potassium metaphosphate in Pnma by ML-DFT (r2SCAN) -> static dielectric constant 5.16
Li2Ga2CrPdO8 in Cm by ML-r2SCAN+U, with HSE06's ε∞ -> static dielectric constant 14.8
AgAlCr4S8 in F-43m by ML-r2SCAN and HSE06 -> static dielectric constant 10.0
Pr2TeO6 in P212121 by ML-hybrid DFT (HSE06) -> static dielectric constant 13.5
Hg2SnSiP4 in I-4 by ML-DFT (r2SCAN) -> static dielectric constant 18.1
MgScGaO4 in P2/m by ML-DFT (r2SCAN) -> static dielectric constant 12.9
EuBeH4 in Pnma by ML-DFT (r2SCAN) -> static dielectric constant 11.2
NaCaH3 in Pm-3m by ML-DFT (r2SCAN) -> static dielectric constant 12.3
Tl7InSn2Se8 in Cc by ML-r2SCAN and r2SCAN+rVV10 -> static dielectric constant 27.2
Rb3Ce2SbF12 in Pna21 by ML-DFT (r2SCAN) -> static dielectric constant 10.9
MgGaIO6 in P321 by ML-DFT (r2SCAN) -> static dielectric constant 9.8
Ag2Cu3Cl8 in C2/m by ML-r2SCAN and HSE06 -> static dielectric constant 7.1
strontium tellurate in I41/a by ML-r2SCANh -> static dielectric constant 8.8
Bi3TiSbO9 in P21 by ML-r2SCAN, with HSE06's ε∞ -> static dielectric constant 44.4
K2Li2ThSe4 in C2/m by ML-r2SCAN and r2SCAN+rVV10 -> static dielectric constant 10.1
GeMoO5 in C2/m by ML-DFT (r2SCAN) -> static dielectric constant 21.3
Ac2SiO4Te in Pbcm by ML-hybrid DFT (HSE06) -> static dielectric constant 19.1
ordered Ga0.5Al0.5Sb in I-42d by ML-r2SCAN+rVV10 -> static dielectric constant 13.4
K3FeTe3 in P21/c by ML-r2SCAN+rVV10 and HSE06 -> static dielectric constant 8.2
CrTiTaO6 in P312 by ML-DFT (r2SCAN) -> static dielectric constant 46.1
Si2H12C8Cl2O3 in C2 by ML-r2SCAN+rVV10 and HSE06 -> static dielectric constant 3.62
NASICON NTP by ML-DFT (r2SCAN) -> static dielectric constant 13.8
Lu4Ti3O12 in P-1 by ML-DFT (r2SCAN) -> static dielectric constant 26.1
Sr4PtO6 in R-3c by ML-DFT (r2SCAN) -> static dielectric constant 14.0